According to ML-hybrid DFT (HSE06), a-Al0.36Y0.37Mg0.27O0.85N0.35 (remark: a learned potential made the glass) has a predicted gap with tail states of 3.58 eV. At the ML-hybrid DFT (HSE06) level, a-Ta0.57Si0.43O1.78N0.34 (remark: a learned potential made the glass) shows a predicted gap with tail states of 3.71 eV. At the ML-r2SCAN+D3 level, a-Sb76Ge20Ga4 (remark: a learned potential made the glass) shows a predicted gap without tail states of 1.06 eV. At the ML-DFT (r2SCAN) level, amorphous La52Si48 oxynitride with 33% N (remark: a learned potential made the glass) shows a predicted gap with tail states of 3.13 eV. According to ML-DFT (r2SCAN), a-Si0.71Al0.29O1.26N0.4 (remark: a learned potential made the glass) has a predicted gap with tail states of 3.88 eV. According to ML-DFT (r2SCAN), amorphous Ga43Sr35Al22 oxynitride with 21% N (remark: a learned potential made the glass) has a predicted gap with tail states of 2.64 eV. According to ML-hybrid DFT (HSE06), a-Si0.75Nb0.25O1.25N0.59 (remark: a learned potential made the glass) has a predicted gap with tail states of 3.02 eV. At the ML-DFT (r2SCAN) level, a-Si0.64Y0.24Ga0.12O1.44N0.25 (remark: a learned potential made the glass) shows a predicted gap with tail states of 3.81 eV. According to ML-r2SCAN+D3, amorphous Sb9Ge15Se67S9 (remark: a learned potential made the glass) has a predicted gap without tail states of 1.64 eV. According to ML-hybrid DFT (HSE06), amorphous Ge75Ti25 oxide (remark: a learned potential made the glass) has a predicted gap with tail states of 4.68 eV. At the ML-hybrid DFT (HSE06) level, a-S54As29Si17 (remark: a learned potential made the glass) shows a predicted gap without tail states of 2.88 eV. According to ML-hybrid DFT (HSE06), a-Se42S35Ga23 (remark: a learned potential made the glass) has a predicted gap without tail states of 1.91 eV.